These calculated values have been blurred a little, so none is exact

## α-quartz SiO2 in P3221, N on O's site next to N on O's site
approximate HSE06 results
remark: the host may rearrange around N_O–N_O(0); N_O–N_O(0) may not be converged
ε(+1/0) above the valence band maximum: 2.8 eV

## wurtzite AlN, Be_Al-V_Al complex
approximate HSE06 results
remark: Be_Al–v_Al can rearrange into a lower defect; v_Al can rearrange into a lower defect
complex binding energy, Be_Al(-1) + v_Al(0) → Be_Al–v_Al(-1): 0.27 eV

## zinc-blende GaAs, As_Ga-B_Ga pair
approximate HSE06 results
binding energy (positive if they attract) (between neutral defects): 0.41 eV

## rutile GeO2, As on Ge's site next to Si on Ge's site
approximate HSE06 results
charge-conserving binding energy for As_Ge(-1) + Si_Ge(0) → As_Ge–Si_Ge(-1): -0.07 eV

## β-Ga2O3, N on the O sublattice paired with a single Sn atom replacing Ga at nearest-neighbour distance
approximate HSE06 results
Fermi-level-dependent binding energy at the host's own trapped hole's level: -2.95 eV

## diamond cubic Si, In on Si's site next to Zn on Si's site
approximate HSE06 results
pair binding energy for a Fermi level at the valence band's top: 1.18 eV

## YOF in R-3m, He on interstitial sites in charge state 0, rhombohedral
approximate HSE06 results
activation energy for migration (within the (0 0 1) plane): 1.77 eV

## InGaZnO4 in P2/m, Si on Ga's site next to a vacancy of In, an ordered alloy
approximate HSE06 results
remark: Si_Ga–v_In(0) can rearrange into a lower defect; Si_Ga–v_In can rearrange into a lower defect; the host may rearrange around v_In(0)
binding energy with pair and constituents neutral: 2.01 eV

## monoclinic HfO2, In_int in the +1 charge state
approximate r2SCAN results
migration energy (within the (1 0 0) plane): 2.15 eV

## 4H-SiC, F on C's site next to a vacancy of Si
approximate HSE06 results
remark: v_Si can rearrange into a lower defect
stabilization energy of the pair in F_C(+2) + v_Si(0) → F_C–v_Si(+2): 4.01 eV

## monoclinic ZrO2, substitutional Hf on the Zr site and one Si atom in place of a host Zr atom side by side
approximate HSE06 results
remark: some electrons of Hf_Zr–Si_Zr(-2) may be the host's own; some electrons of Si_Zr(-2) may be the host's own
equilibrium binding energy at the conduction band's bottom: 0.25 eV

## hafnon, HfSiO4, nearest-neighbour pair of a vacant O site and an extra H atom between lattice sites
approximate HSE06 results
binding energy (positive if they attract) (v_O(-1) + H_i(-1) → v_O–H_i(-2)): 0.91 eV

## θ-Al2O3, interstitially diffusing Sb in charge state +5
approximate r2SCAN results
long-range migration barrier (along [0 1 0]): 2.55 eV

## In0.5Ga0.5As, with In and Ga in alternate (001) planes (the real alloy is mostly random), substitutional Be on the Ga site and the Ga vacancy side by side
approximate HSE06 results
remark: Be_Ga–v_Ga(-1) can rearrange into a lower defect; Be_Ga–v_Ga can rearrange into a lower defect
ε(-1/-2) measured down from the conduction band edge: 0.09 eV

## Si2N2O in Cmc21, Si vacancy beside the N vacancy
approximate HSE06 results
remark: v_N–v_Si can rearrange into a lower defect; v_N can rearrange into a lower defect; v_Si can rearrange into a lower defect
binding energy of the pair in charge state 0: 4.72 eV

## α-CaF2, La atom occupying a Ca site next to a V_Ca vacancy
approximate HSE06 results
remark: the host may rearrange around La_Ca–v_Ca(+2); a lower state of La_Ca–v_Ca(+2) may be missing; the host may rearrange around v_Ca(+1); a lower state of v_Ca(+1) may be missing
energy released by the reaction La_Ca(+1) + v_Ca(+1) → La_Ca–v_Ca(+2): -0.04 eV

## wurtzite GaN, nearest-neighbor pair of a vacancy on the Ga site and a Sn atom occupying a Ga site
approximate HSE06 results
ε(-1/-2) above the valence band maximum: 1.81 eV

## HfZrO4 in Pc, nearest-neighbour pair of an interstitial O atom and interstitial H, an ordered alloy
approximate HSE06 results
charge transition level (+1/-1) below the conduction band minimum: 3.63 eV

## YF3 in Pnma, Ga migration by the interstitial mechanism, orthorhombic, charge +1
approximate r2SCAN results
energy barrier for diffusion (excluding formation) (along [0 1 0]): 0.56 eV

## beta-Si3N4 in P63/m, nearest-neighbour configuration of substitutional B on the Si site and the P_Si substitutional defect
approximate HSE06 results
remark: some electrons of B_Si–P_Si(-4) may be the host's own; B_Si–P_Si(-4) may not be converged; some electrons of P_Si(-3) may be the host's own
charge-conserving binding energy for B_Si(-1) + P_Si(-3) → B_Si–P_Si(-4): -1.26 eV

## C in Fd-3m, S on the C sublattice with P at a site normally held by C as its nearest neighbour
approximate HSE06 results
remark: P_C–S_C(+3) may not be converged
binding energy (positive if they attract) (P_C(+1) + S_C(+2) → P_C–S_C(+3)): -3.55 eV

## rutile SnO2, substitutional Al on the Sn site and Al at a site normally held by Sn side by side
approximate HSE06 results
fixed-charge binding energy for Al_Sn(0) + Al_Sn(0) → Al_Sn–Al_Sn(0): 0.34 eV

## cuprite (Cu2O), nearest-neighbor pair of a V_O vacancy and Mg substituting for Cu
approximate HSE06 results
remark: Mg_Cu–v_O(0) has rearranged away from the named sites
binding energy (positive if they attract) (between neutral defects): 0.2 eV

## zinc-blende ZnS, vacancy of S next to interstitial H
approximate HSE06 results
(+3/+1) level measured from the valence band maximum: -0.1 eV